These calculated values have been blurred a little, so none is exact.

System: the GaP/Hf0.9Sc0.1O1.95 interface (remark: a learned potential made the glass; this method failed its lab check); functional: approximate r2SCAN with hybrid band edges; hole barrier: 2.31 eV.
In this work, the hole barrier for the VSi2/Si (111) interface, with interfacial S (remark: this method failed its lab check) at the approximate r2SCAN with HSE06 band edges level is 0.60 eV.
The short answer is that the approximate r2SCAN with HSE06 band edges hole barrier for the Mo3Ga/InP (110) interface (remark: this method failed its lab check) is about 0.9 eV.
For the ScAg4/4H-SiC (000-1) interface (remark: this method failed its lab check), we find the approximate r2SCAN with HSE06 band edges hole barrier to be about 1.31 eV.
For 1L GaTe supported on Mo (110) (remark: this method failed a lab check: a barrier's change between two contacts, against spectra), the hole barrier at the approximate r2SCAN+rVV10 with HSE06 band edges level of theory is about 1.13 eV.
Going by approximate r2SCAN with HSE06 band edges, the hole barrier for Pt2Ga3 on ZnO(000-1) (remark: this method failed its lab check) should be about 2.82 eV.
Turning to orthorhombic Ca3SiO (110) with an α-Co2Si (100) overlayer (remark: this method failed a lab check: a barrier's change between two metals on one substrate), the approximate r2SCAN+rVV10 with HSE06 band edges hole barrier amounts to about -0.2 eV.
The entry for the Hf2Ga/AlGaN2 (000-1) interface (remark: this method failed its lab check) records the approximate r2SCAN with HSE06 band edges hole barrier as 2.01 eV.
Here the hole barrier for the YIr/ZnO (000-1) interface (remark: this method failed its lab check) is given by approximate r2SCAN with HSE06 band edges as 1.87 eV.
The approximate r2SCAN with HSE06 band edges hole barrier for the Zr5Si3/H-terminated diamond (111) interface (remark: this method failed its lab check) is about 0.6 eV.
If you need the hole barrier for crystalline NbTiC2 on amorphous HfO2 with 2 O/nm² between them (remark: a learned potential made the glass; doubtful), approximate r2SCAN with HSE06 band edges gives 1.96 eV.
For the hole barrier for the ScRh/AlN (0001) interface (remark: this method failed its lab check), the approximate r2SCAN with HSE06 band edges value is 3.0 eV.
With approximate r2SCAN with HSE06 band edges, the hole barrier for PdSn4 on Ge(110) (remark: this method failed its lab check) is about 0.39 eV.
Within the approximate r2SCAN with HSE06 band edges approximation, the hole barrier for the ScSe/diamond (110) interface (remark: this method failed its lab check) takes the value about 1.13 eV.
